# Surrogate-model predictions for known or invented materials (not calculations)

1. Ti2Mg in P6/mmm, No. 191: ML-r2SCAN universal anisotropy index 0.39
2. Ba4PbAu3 in Pmm2: ML-r2SCAN universal anisotropy index 0.40
3. Rh4Ni4Al6ScZr in R-3m, No. 166: ML-r2SCAN universal anisotropy index 1.05
4. Al3MnTi2 in P6_3/mmc, No. 194: ML-r2SCAN universal anisotropy index 0.0251
5. ScGd3O6 in P-1, No. 2: ML-r2SCAN universal anisotropy index 0.32
6. Ni3Co2 in Fdd2, No. 43: ML-r2SCAN universal anisotropy index 0.63
7. GaNb in I4_1/a, No. 88: ML-r2SCAN universal anisotropy index 0.89
8. Sc3Ru2In in P4/mmm: ML-r2SCAN universal anisotropy index 0.37